Surrogate-model predictions

AcH2(111)/Ra(110) interface
functional: estimated r²SCAN+rVV10
work of interfacial separation: 0.5 J/m²

Fe(110)/BaMg2Bi2(10-11) interface
functional: estimated r²SCAN+rVV10
remark: this method failed a lab check: work of separation
work of interfacial separation: 1.5 J/m²

KAuO2(010)/XeF2(101) interface
functional: estimated r²SCAN+rVV10
work of interfacial separation: 0.2 J/m²

Ir(111)/Ti5Si3(10−10) (Mn5Si3 type) interface
functional: estimated r²SCAN+rVV10
remark: this method has passed no lab check, and failed one on pairs that react
work of separation (WoS): 5.5 J/m²

K(111)/YGa2(0001) interface
functional: estimated r²SCAN+rVV10
work of interfacial separation: 1.3 J/m²

Im-3m Mo(100) on I4/mmm Ca4As2O(001)
functional: estimated r²SCAN+rVV10
remark: this method failed a lab check: work of separation
work of interfacial separation: 2 J/m²

P4/mmm CoPt(001) on I41/amd Zr9S2(001)
functional: estimated r²SCAN+rVV10
work of interfacial separation: 4.7 J/m²

GeSe(001)/Ag2BaS2(0001) interface
functional: estimated r²SCAN+rVV10
work of interfacial separation: 0.4 J/m²

Y3TaO7(110)/BaAgP(0001) interface
functional: estimated r²SCAN+rVV10
work of interfacial separation: 0.6 J/m²

Mo(111)/CuS(0001) interface
functional: estimated r²SCAN+rVV10
work of interfacial separation: 3.3 J/m²

V(110)/HfSi2(101) (C49 type) interface
functional: estimated r²SCAN+rVV10
remark: this method has passed no lab check, and failed one on pairs that react
work of separation (WoS): 3.9 J/m²

trigonal Si3N4(10-10)/BiAlO3(11-20) interface
functional: estimated r²SCAN+rVV10
work of interfacial separation: 4.4 J/m²

Fe(110)/SrO(110) (rock salt type) interface
functional: estimated r²SCAN+rVV10
remark: this method failed a lab check: a work of adhesion's change between two substrates
work of separation (WoS): 1.5 J/m²

Zr2InN(0001)/B13C2(0001) interface
functional: estimated r²SCAN+rVV10
work of interfacial separation: 5.2 J/m²

YCuS2(001)/SnSe2(0001) interface
functional: estimated r²SCAN+rVV10
work of interfacial separation: 0.3 J/m²

Pt(111)/RuSi(110) (caesium chloride type) interface
functional: estimated r²SCAN+rVV10
remark: this method has passed no lab check, and failed one on pairs that react
work of separation (WoS): 4 J/m²

I4/mmm Pa(110) on F-43m SiGe(110)
functional: estimated r²SCAN+rVV10
remark: this method failed a lab check: work of separation
work of interfacial separation: 3 J/m²

PtSe2(0001)/IrGe4(0001) interface
functional: estimated r²SCAN+rVV10
work of interfacial separation: 1 J/m²

AuZn(110)/Li(100) interface
functional: estimated r²SCAN+rVV10
work of interfacial separation: 2.3 J/m²

AgMg(110)/NbC(110) (rock salt type) interface
functional: estimated r²SCAN+rVV10
remark: this method has passed no lab check, and failed one on pairs that react
work of separation (WoS): 2.6 J/m²

CuS(0001)/LaVO4(001) interface
functional: estimated r²SCAN+rVV10
remark: this method failed a lab check: work of separation
work of interfacial separation: 0.7 J/m²

YNbO4(010)/GaO2H(100) interface
functional: estimated r²SCAN+rVV10
work of interfacial separation: 0.4 J/m²

DyH2(110)/Nb3Sn(110) interface
functional: estimated r²SCAN+rVV10
work of interfacial separation: 2.4 J/m²

R-3m CuRhO2(01-12) on Imma Zn2SnO4(001) [spinel (100)]
functional: estimated r²SCAN+rVV10
work of interfacial separation: 2.4 J/m²

Mg3NF3(100)/NiO(100) interface
functional: estimated r²SCAN+rVV10
work of interfacial separation: 2.2 J/m²

TbAs(100)/NbSi2(0001) interface
functional: estimated r²SCAN+rVV10
work of interfacial separation: 1.7 J/m²

MnPt(110)/Cu3Au(110) interface
functional: estimated r²SCAN+rVV10
work of interfacial separation: 3.1 J/m²

InGaSb2(001) [zincblende (100)]/Cu2CdSnTe4(001) interface
functional: estimated r²SCAN+rVV10
work of interfacial separation: 0.7 J/m²

Au(111)/CeO2(110) interface
functional: estimated r²SCAN+rVV10
remark: this method failed a lab check: work of separation
work of interfacial separation: 0.8 J/m²

Ni3Se2(10-11)/NiS(11-20) interface
functional: estimated r²SCAN+rVV10
work of interfacial separation: 1 J/m²

P42/mnm RuIn3(001) on Im-3 IrAs3(110)
functional: estimated r²SCAN+rVV10
work of interfacial separation: 2 J/m²

Y(0001)/MgF2(110) (rutile type) interface
functional: estimated r²SCAN+rVV10
remark: this method failed a lab check: a work of adhesion's change between two substrates
work of separation (WoS): 1 J/m²